Properties predicted by machine learning for materials that may not exist (not simulated directly):

We ran ML-r2SCAN on ScVAl (P-62m) and found that its Poisson's ratio is 0.24.
When Y2CuIn8 (P4/mmm) is calculated with ML-r2SCAN, the Poisson's ratio is 0.33.